Estimates, from a fitted model

Columns: ML-estimated average volume per atom [Å³]; ML-estimated enthalpy of formation [eV/atom]; ML-estimated total thermal conductivity [W/(m K)]; ML-estimated Debye temperature [K]
Mg₃Y₃SbGe₂O₁₄: 12.33, -2.9, 2.20, 500
H₁₀N₉: 8.77, 0.12, 3.99, 310
Mg₃Y: 24.5, -0.14, 41.1, 360
ordered Cu₃S₀.₅Se₄.₅: 20.2, -0.15, 2.68, 220
BaMnSb2O6: 13.93, -2.1, 2.29, 360
HoK₃As₂O₈: 15.92, -2.3, 2.01, 350
Ag₄Cs₂S₃: 26.0, -0.61, 0.317, 160
LaGa2BRu2: 16.47, -0.62, 19.0, 360
BaCdCl4: 28.3, -2.1, 0.80, 190
MoDy₄NaH₃O₁₁: 12.17, -2.8, 1.44, 370
Ba1.7Sr0.3TaN3: 19.24, -1.3, 1.73, 260
FeCrAlSe₄: 21.0, -0.74, 1.86, 250
Ag₅GaB₈S₂O₂₂: 11.42, -1.9, 1.48, 360
Na₂Yb₂B₂WO₁₀: 11.60, -2.9, 3.01, 420
RuPdCaSrO₆: 12.24, -2.0, 2.44, 420
PO: 16.57, -1.6, 7.7, 300
V₀.₉₄Sc₀.₀₆AgP₂S₆ (#13): 20.6, -0.52, 1.78, 230
K₂As₂PdO₇ (#15): 16.21, -1.6, 2.65, 270
Na₇KGe₅O₂: 22.8, -0.67, 1.15, 270
C4H6LuFO6 (C2/m): 10.01, -1.3, 1.71, 330
Si5H6C4O2Br10: 22.3, -0.75, 1.79, 160
CdSr₂Ge₂S₆O: 23.7, -1.4, 0.98, 270
V₄B₃: 9.82, -0.75, 68, 880
Hg₂RbI₃: 40.2, -0.72, 0.263, 91